Estimated by a model fitted to DFT

We ran ML-estimated r2SCAN+rVV10 on cubic Sc3InN (100) grown on orthorhombic Si2CN4 (100) (remark: this method failed a lab check: work of separation) and found that its ideal work of separation (W_sep) is 2.04 J/m².
When monoclinic Nb2O5 (100) grown on rhombohedral Al4C3 (0001) is calculated with ML-estimated r2SCAN+rVV10, the ideal work of separation (W_sep) is 1.3 J/m².
We ran ML-estimated r2SCAN+rVV10 on tetragonal FePt (001) grown on pyrochlore Bi2Ru2O7 (100) and found that its ideal work of separation (W_sep) is 2.18 J/m².
We ran ML-estimated r2SCAN+rVV10 on cubic HfRu (110) grown on tetragonal BiOCl (001) (remark: this method failed a lab check: work of separation) and found that its ideal work of separation (W_sep) is 0.82 J/m².
We ran ML-estimated r2SCAN+rVV10 on Pm-3m AuZn(100) on Fm-3m HoS(100) and found that its ideal work of separation (W_sep) is 1.73 J/m².
We ran ML-estimated r2SCAN+rVV10 on monoclinic Hf2Te (100) grown on cubic ScSe (100) and found that its ideal work of separation (W_sep) is 1.13 J/m².
We ran ML-estimated r2SCAN+rVV10 on orthorhombic BaPd (010) grown on orthorhombic NbB (010) and found that its ideal work of separation (W_sep) is 2.06 J/m².
When tetragonal Ti2N (110) grown on orthorhombic MgTi2O5 (001) is calculated with ML-estimated r2SCAN+rVV10 (remark: this method failed a lab check: work of separation), the ideal work of separation (W_sep) is 2.74 J/m².